1. La12Co14Cu (#8): ML-r²SCAN universal anisotropic index 1.17
2. CdSn4Br8 (#12): ML-r²SCAN+rVV10 predicted min. direct gap (incl. SOC) 2.19 eV